monoclinic HfSe3(101)/orthorhombic Y3GaO6(110) was studied in ML-r2SCAN+rVV10 (remark: this method failed a lab check), where its work of separation (WoS) equals 0.7 J/m².
The (110) surface of In2AsS in P4/mmm, No. 123 was studied in ML-r2SCAN+D4, where its workfunction equals 4.2 eV.
orthorhombic Ag2BaSnS4(001)/orthorhombic ZnSiN2(010) was studied in ML-r2SCAN+rVV10 with HSE06 band edges, where its valence band offset (Ag2BaSnS4 relative to ZnSiN2) equals 2.0 eV.
Within ML-DFT-r2SCAN, ZrCoCu in Imma, No. 74 is found to have a Drude plasma frequency of 3.3 eV.
Within ML-r2SCAN+rVV10, the (101) surface of BaAl2Te4 in Pnma, No. 62 is found to have an ionisation energy of 5.2 eV.
Within ML-DFT-r2SCAN, the (010) surface of TmAuSi2O8 in P2/c, No. 13 (remark: 4f levels left out) is found to have an ionisation energy of 7.7 eV.
Within ML-DD-RSH-CAM, Al on Ge's site in GeSe in Pnma (remark: further charges may be stable) is found to have a trap level Et − Ev (0/-) of 0.9 eV.
amorphous Ni75Ga23Al2 oxynitride with 5% N was studied in ML-DFT-r2SCAN (remark: a learned potential made the glass), where its ε(0) equals 12.